Compound; Space group; Method; Predicted bandgap [eV]
C₁₅H₉N; #43; ML-DD-r2SCANH with spin-orbit coupling; 4.07
Cs1 K3 S2; #26; ML-hybrid DFT (HSE06); 3.37